A fitted model's guesses for known or invented materials.

amorphous hafnium zirconium aluminum oxide (Hf0.67Zr0.23Al0.1O1.95) was studied in ML-r2SCAN+rVV10 (remark: a learned potential made the glass), where its formation energy relative to the pure elements equals -3.7 eV/atom.

Within ML-r2SCAN+rVV10, amorphous B-C-Fe (24 at.% C and 16 at.% Fe, balance B, mass density 2.203 g cm⁻³) (remark: a learned potential made the glass) is found to have a formation energy relative to the pure elements of 0.3 eV/atom.

amorphous Mo48Si20H22Co10 at 2.018 g/cm³ was studied in ML-r2SCAN+rVV10 (remark: a learned potential made the glass), where its formation energy relative to the pure elements equals 0.1 eV/atom.

amorphous HfAlLaON (23.5 at.% Hf, 10.7 at.% Al, 7 at.% La, 29.4 at.% O and 29.4 at.% N) was studied in ML-r2SCAN+rVV10 (remark: a learned potential made the glass), where its formation energy relative to the pure elements equals -2.6 eV/atom.

amorphous Al-H (32 at.% H, balance Al, mass density 1.927 g cm⁻³) was studied in ML-r2SCAN+rVV10 (remark: a learned potential made the glass), where its formation energy relative to the pure elements equals 0.0 eV/atom.

Within ML-r2SCAN+rVV10, amorphous silicon titanium aluminum phosphorus oxide (Si0.37Ti0.27Al0.21P0.15O1.97) (remark: a learned potential made the glass) is found to have a formation energy relative to the pure elements of -3.0 eV/atom.

Within ML-r2SCAN+rVV10, amorphous Sb51Ge8Te41 (remark: a learned potential made the glass) is found to have a formation energy relative to the pure elements of 0.1 eV/atom.

amorphous Si0.581N0.419:H (14 at.% H, mass density 2.273 g cm⁻³) was studied in ML-r2SCAN+rVV10 (remark: a learned potential made the glass), where its formation energy relative to the pure elements equals -0.6 eV/atom.

Within ML-r2SCAN+rVV10, amorphous SiCaON (32 at.% Si, 8.5 at.% Ca, 33.3 at.% O and 26.2 at.% N) (remark: a learned potential made the glass) is found to have a formation energy relative to the pure elements of -2.2 eV/atom.

Within ML-r2SCAN+rVV10, amorphous Te-Ge-Se-Sb (27 at.% Ge, 21 at.% Se and 18 at.% Sb, balance Te) (remark: a learned potential made the glass) is found to have a formation energy relative to the pure elements of 0.0 eV/atom.

Within ML-r2SCAN+rVV10, amorphous Te-Se-As (45 at.% Se and 4 at.% As, balance Te) (remark: a learned potential made the glass) is found to have a formation energy relative to the pure elements of 0.1 eV/atom.

amorphous niobium hafnium scandium oxide (Nb0.74Hf0.19Sc0.07O2.335) was studied in ML-r2SCAN+rVV10 (remark: a learned potential made the glass), where its formation energy relative to the pure elements equals -3.1 eV/atom.

amorphous germanium titanium tungsten oxide (Ge0.37Ti0.37W0.26O2.26) was studied in ML-r2SCAN+rVV10 (remark: a learned potential made the glass), where its formation energy relative to the pure elements equals -2.4 eV/atom.

Within ML-r2SCAN+rVV10, amorphous Ge31As30Te17In22 (remark: a learned potential made the glass) is found to have a formation energy relative to the pure elements of 0.0 eV/atom.

amorphous Si0.485N0.515:H (34 at.% H, mass density 2.305 g cm⁻³) was studied in ML-r2SCAN+rVV10 (remark: a learned potential made the glass), where its formation energy relative to the pure elements equals -0.6 eV/atom.

amorphous Hf-Si-B-N (32 at.% Si, 24 at.% B and 7 at.% N, balance Hf, mass density 2.914 g cm⁻³) was studied in ML-r2SCAN+rVV10 (remark: a learned potential made the glass), where its formation energy relative to the pure elements equals -0.3 eV/atom.